Estimates for ideal, clean interfaces

cubic K2Pt(110) covered by cubic Y2O3(110); ML-estimated r²SCAN+rVV10; work of separation W_sep 1.03 J m⁻²